Values estimated by a neural network for real and hypothetical materials (not calculations)

InGeBi (P-6m2) by ML-r2SCAN meta-GGA -> rms electron group velocity at EF 10.8 ×10⁵ m/s
La3Al2 (P4/mbm) by ML-r2SCAN meta-GGA -> wavelength of the dip in reflectivity 617 nm
β-lanthanum disulfide, N_S defect, in the growth environment that most promotes this defect by ML-r2SCAN with HSE06 band edges (remark: further charges may be stable) -> defect formation energy of the -1 charge state for EF at the valence band edge 4.05 eV
CuPt4 (R-3m) by ML-r2SCAN meta-GGA -> max. atomic-sphere spin moment ms 0.36 μB